1. Sr₇Cu₈VO₁₆ in Imm2: ML-r2SCAN+U estimated band gap 0.0 eV
2. Ca₂Mg₃Sb₂Pd₁₂ in R-3: ML-r2SCAN+rVV10 estimated band gap 0.0 eV